* Ta44Se30La26 glass: ML-r2SCAN (remark: a learned potential made the glass) dielectric constant κ (static) 20.4
* silver niobium chloride AgNbCl6 (R-3): ML-r²SCAN+rVV10 heat of formation -1.32 eV atom⁻¹